cubic CdSe(110)/triclinic CaGe2O5(10-1) stack
functional: ML-r2SCAN+rVV10 with HSE06 band edges
valence-band edge of CdSe above that of CaGe2O5: 1.86 eV

a-Si0.9Ba0.1O1.9–4H-SiC interface
functional: ML-r2SCAN with hybrid band edges
remark: a learned potential made the glass; this method failed a lab check
conduction-edge offset (Si0.9Ba0.1O1.9 relative to 4H-SiC): 2.67 eV

SrPrFeRuO6 (Pc), (11-3) surface
functional: ML-r2SCAN
surface formation energy: 1.36 J/m^2

In0.1875Ga0.8125As/In0.125Al0.3125Ga0.5625As0.5625Sb0.4375 on AlP(110)
functional: ML-HSE06 + SOC
remark: this method failed a lab check
valence-band edge of In0.1875Ga0.8125As above that of In0.125Al0.3125Ga0.5625As0.5625Sb0.4375: -0.44 eV

La8MgZn2 (C2/m, No. 12), (60-1) facet
functional: ML-PBEsol
work function: 3.06 eV

Ca2Bi2Se5 (P-3m1, No. 164), Bi-site Sn
functional: ML-r2SCAN+rVV10 with HSE06 band edges
remark: further charges may be stable
(-/0) CTL above the VBM: 0.62 eV

HfNbAs2Te2 (P4332)
functional: ML-r2SCAN, quasi-harmonic to first order
r²SCAN orientation-averaged coefficient of linear thermal expansion at room temperature: 10.1 10⁻⁶/K

fcc Th
functional: ML-PBEsol + SOC
electron-phonon resistivity at 300 K: 13.0 μΩ·cm